Estimates for ideal, clean interfaces

## Mg(10$\bar{1}$0) (P6$_3$/mmc)/CsBr(110) (Pm$\bar{3}$m)
ML-predicted r2SCAN+rVV10 results
remark: this method failed a lab check: work of separation
work of separation: 0.23 J/m²

## LaSe(100) (Fm$\bar{3}$m)/CuAl$_2$(211) (I4/mcm)
ML-predicted r2SCAN+rVV10 results
work of separation: 1.47 J/m²

## Sb(0001) (R$\bar{3}$m)/TiN(100) (Fm$\bar{3}$m)
ML-predicted r2SCAN+rVV10 results
work of separation: 0.67 J/m²

## V$_3$B$_4$(001) (Immm)/TaNi$_3$(001) (Pmmn)
ML-predicted r2SCAN+rVV10 results
work of separation: 4.88 J/m²

## SrTl(110) (Pm$\bar{3}$m)/BaO(100) (Fm$\bar{3}$m)
ML-predicted r2SCAN+rVV10 results
remark: this method failed a lab check: work of separation
work of separation: 0.67 J/m²

## Ta$_3$Al$_2$C(100) (P4$_1$32)/BaTe(100) (Fm$\bar{3}$m)
ML-predicted r2SCAN+rVV10 results
remark: this method failed a lab check: work of separation
work of separation: 1.57 J/m²

## Ta$_2$C(0001) (P$\bar{3}$m1)/CuBSe$_2$(101) (I$\bar{4}$2d)
ML-predicted r2SCAN+rVV10 results
remark: this method failed a lab check: work of separation
work of separation: 2.76 J/m²

## Ir(111) on rutile-structured GeO$_2$(101)
ML-predicted r2SCAN+rVV10 results
remark: this method failed a lab check: a work of adhesion's change between two substrates
work of separation: 1.49 J/m²

## R-3c InBO3(10-11) on R-3 MgPdF6(01-12)
ML-predicted r2SCAN+rVV10 results
work of separation: 0.81 J/m²

## Pd$_{13}$Te$_3$(111) (Fd$\bar{3}$m)/CoPt(101) (P4/mmm)
ML-predicted r2SCAN+rVV10 results
work of separation: 2.79 J/m²

## Fm3̄m magnesium selenide (100) grown on R3̄m RbLaS₂(101̄1)
ML-predicted r2SCAN+rVV10 results
work of separation: 0.3 J/m²

## MnPt(110) (P4/mmm)/In(101) (I4/mmm)
ML-predicted r2SCAN+rVV10 results
work of separation: 2.33 J/m²

## ZrSi(001) (Cmcm)/Al(111) (Fm$\bar{3}$m)
ML-predicted r2SCAN+rVV10 results
work of separation: 2.44 J/m²

## Pm-3m VTc(110) on P-62m TaN(10-10)
ML-predicted r2SCAN+rVV10 results
work of separation: 4.57 J/m²

## Ti$_3$AlN(110) (Pm$\bar{3}$m)/OsP$_2$(101) (Pnnm)
ML-predicted r2SCAN+rVV10 results
remark: this method failed a lab check: work of separation
work of separation: 4.76 J/m²

## CaMg$_2$N$_2$(0001) (P$\bar{3}$m1)/BaZnOS(110) (Cmcm)
ML-predicted r2SCAN+rVV10 results
work of separation: 1.5 J/m²